Surrogate-model predictions

| formula | case | theory | migration barrier [eV] |
|---|---|---|---|
| 4H-SiC | interstitial In diffusion, +1 charge state | ML-estimated r²SCAN | 2.22 |